formula  space group  case  functional  result
LiFr₂As  Cmmm, orthorhombic  temperature: 300  ML-r2SCAN+rVV10  isotopically pure average lattice thermal conductivity at 300 K (r2SCAN, BTE) 0.72 W/m-K
ordered CdSnSb₁.₅P₀.₅  C2, monoclinic  evaluated at temperature T = 300 K  ML-r2SCAN+rVV10  lattice thermal conductivity without isotope scattering 4.5 W/m-K
NiSnAs₂O₈  P2₁/m, monoclinic  evaluated at temperature T = 300 K  ML-r2SCAN+U  lattice thermal conductivity without isotope scattering 8.3 W/m-K
NbCl4  Cmc21  -  ML-r2SCAN+rVV10  isotopically pure average lattice thermal conductivity at 300 K (r2SCAN, BTE) 2.12 W/m-K